Estimates, from a fitted model

For each compound: ML-estimated bandgap [electronvolts]; ML-estimated characteristic Debye temperature [K]; ML-estimated electronic dielectric constant; ML-estimated enthalpy of formation ΔH_f [eV/atom]
Ba0.5Zn0.5Se, 2.68 230 5.9 -1.59
Cs$_2$EuMnS$_4$, 1.62 180 4.78 -1.56
Li2Zr6O13, 5.32 520 4.18 -3.57
Rb$_2$AgBi$_{0.2}$Sb$_{0.8}$Br$_6$, 2.10 140 4.74 -1.19
Eu0.2La0.8Ir4In2Ge4, 0.22 280 21.4 -0.58
Sr$_8$La$_2$Ga$_2$Sb$_6$O$_{29}$, 4.36 450 3.59 -2.67
TlAsO$_2$, 2.82 180 4.65 -1.16
SmAgSn3S5, 1.23 230 10.7 -0.86
Na$_2$Sr(SnTe$_3$)$_2$, 1.10 130 7.2 -0.74
K$_2$La$_{0.2}$Ce$_{0.8}$P$_2$O$_8$, 2.75 380 2.67 -2.93
TbScS$_3$, 2.01 330 7.1 -2.28
CdTe$_{13}$Ga$_8$, 1.27 190 8.6 -0.50
ZnSc$_2$S$_{3.04}$Se$_{0.96}$, 1.87 330 6.2 -1.79
ZrNbN$_3$, 1.55 560 11.0 -1.39
Ba$_2$ScAsSe$_5$, 1.69 220 7.0 -1.62
CeAs$_{0.2}$Sb$_{0.8}$O$_4$, 3.15 400 3.62 -2.72
CoGdO$_3$, 1.27 460 6.4 -2.59
Dy$_3$Al$_{0.5}$SiS$_{2.8}$O$_{4.2}$, 3.37 390 4.66 -3.08
Al4Si0.4Ge0.6C4, 2.37 750 6.9 -0.20
Sr2V3Mo5O18, 0.82 430 5.5 -2.42
Na$_2$La$_2$Bi$_{0.2}$Sb$_{1.8}$S$_9$, 1.89 240 6.5 -1.23
Ba0.8Sr2.2Sc2Cu2S2O5, 3.05 370 5.01 -2.72
NaAgZrSe3, 1.31 190 8.2 -1.14
Cu0.6251Ag0.0399Ga0.635Sn0.36S2, 1.60 290 6.8 -0.66
Sr$_2$CuO$_{2.95}$Se$_{0.05}$, 1.51 440 5.2 -2.35
Sr$_3$Na$_2$Si$_3$O$_{10}$, 6.39 460 2.67 -3.16
Cu$_{0.95}$O$_{0.05}$NiC$_4$N$_4$, 2.65 260 3.19 0.31
K2Tb2Ta2S9, 1.86 210 5.9 -1.66
BaAgSnRhS5, 1.56 230 7.1 -0.91
Na$_6$In$_5$As$_7$, 0.84 220 10.2 -0.46
K0.2Ag1.8PdO2, 0.65 210 8.1 -0.45
TlAgS$_2$, 1.31 170 7.9 -0.19